Estimates for ideal, clean interfaces

At the ML-r²SCAN+rVV10 level, the In2O3 (0001) (corundum structure)–Os (0001) interface (remark: this method failed a lab check: a work of adhesion's change between two substrates) shows a work of separation of 1.26 J/m².